| crystal | space group | system | theory | remark | result |
|---|---|---|---|---|---|
| O dissolved in Pt at 750 K | - | - | ML-r2SCAN | - | GB segregation free energy -0.48 eV |
| CsBiMo2O8 (cesium bismuth molybdenum oxide) | P21/c | (100) facet | ML-r2SCAN | - | surface energy per unit area 0.21 J/m² |
| LaPdAs | Pnma | - | ML-r2SCAN+rVV10 | - | incompressibility 101 GPa |
| RbAuSiS3 | C2/m | (10-1) facet | ML-r2SCAN+rVV10 | - | surface energy per unit area 0.23 J/m² |
| Ga3AgBi2Te2Se3 | P-4m2 | point defect Ag_Ga | ML-r2SCAN with HSE06 band edges | further charges may be stable | acceptor ionization energy (0/1−) 0.02 eV |
| LaFeO3 | R-3c | (10-14) surface, from the bulk band edges | ML-HSE06 | - | E_vac − E_VBM 6.61 eV |
| InGaSb (In content 87.5%)/In0.25Al0.4375Ga0.3125As0.0625Sb0.9375 heterojunction, coherently strained to (110)-oriented AlAs0.125Sb0.875 | - | - | ML-HSE06 + SOC | this method failed a lab check | conduction band offset (In0.25Al0.4375Ga0.3125As0.0625Sb0.9375 relative to In0.875Ga0.125Sb) 0.44 eV |
| Ag3TaTe4 (silver tantalum telluride) | P-43m | temperature: 300 | ML-r2SCAN+rVV10 | - | lattice contribution to the thermal conductivity at room temperature (directional average, single isotope per element, r2SCAN + BTE) 2.13 W/(m K) |
| intermetallic Sr5Al5Sn | P-6m2 | - | ML-r2SCAN | - | incompressibility 37.6 GPa |
| Zr2SiO6 | P21/c | (010) facet | ML-r2SCAN+rVV10 | - | surface energy per unit area 1.46 J/m² |
| Mg2CNpO5N | P-1 | (11-1) facet | ML-r2SCAN | - | E_vac − E_VBM 4.61 eV |
| Sr2Ca2As2O9 | Fmmm | - | ML-r2SCAN | - | lattice contribution to the thermal conductivity at room temperature (directional average, single isotope per element, r2SCAN + BTE) 1.83 W/(m K) |
| Fe2In3 | Cmce | (110) surface | ML-r2SCAN | - | surface energy per unit area 0.95 J/m² |
| interface between Pt3Pb and Si(111) | - | - | ML-r2SCAN with HSE06 band edges | this method failed a lab check | n-type Schottky barrier 0.66 eV |
| AlO | P63/mmc | - | ML-HSE06 | - | electronic dielectric constant 3.73 |
| Sr2NiTeO6 | P-1 | at 300 K | ML-r2SCAN | - | lattice thermal conductivity κ_pure of isotopically pure material 1.83 W/(m K) |